β-In₀.₅Al₀.₅GaO₃–β-Ga₁.₇₅Al₀.₂₅O₃ heterointerface, (010) orientation, at the in-plane lattice constant of β-Al₀.₂₅In₀.₂₅Ga₁.₅O₃ by an ML model of a dielectric-dependent hybrid+SOC (remark: this method failed a lab check) -> valence band offset of β-Al₀.₅In₀.₅GaO₃ with respect to β-Al₀.₂₅Ga₁.₇₅O₃ 0.15 eV
Sr₀.₅Pb₀.₅Hf₀.₅Ge₀.₅O₃–Pb₀.₅Sr₀.₅TiO₃ heterointerface, (001) orientation, at the in-plane lattice constant of SrTiO₃ by an ML model of a dielectric-dependent hybrid+SOC (remark: this method failed a lab check) -> valence band offset of Sr₀.₅Pb₀.₅Hf₀.₅Ge₀.₅O₃ with respect to Sr₀.₅Pb₀.₅TiO₃ -0.31 eV